# ML estimates

When TlSnPS4 in Pna2_1 is calculated with ML-r2SCAN + spin-orbit coupling, the r²SCAN bandgap including SOC is 1.7 eV. When Ba3Li6SnGe2S12 in P-3 is calculated with ML-r2SCAN + spin-orbit coupling, the r²SCAN bandgap including SOC is 2.3 eV. When TbTa2O6F in Imma is calculated with ML-r2SCAN + spin-orbit coupling (remark: 4f levels left out), the r²SCAN bandgap including SOC is 3.5 eV. When C5H10ErNO8 in P2_1 is calculated with ML-r2SCAN + spin-orbit coupling (remark: 4f levels left out), the r²SCAN bandgap including SOC is 5.2 eV. When Be4AlHC2O in P63mc is calculated with ML-r2SCAN + spin-orbit coupling, the r²SCAN bandgap including SOC is 2.3 eV. When ordered CsNbSe1.5S0.5 in P3m1 is calculated with ML-r2SCAN + spin-orbit coupling, the r²SCAN bandgap including SOC is 0.6 eV. When the rubidium zinc bromide RbZnBr3 in Pnma is calculated with ML-r2SCAN + spin-orbit coupling, the r²SCAN bandgap including SOC is 3.9 eV. We ran ML-r2SCAN + spin-orbit coupling on the cesium zinc neptunium chloride CsZn2NpCl8 in R-3 and found that its r²SCAN bandgap including SOC is 1.7 eV.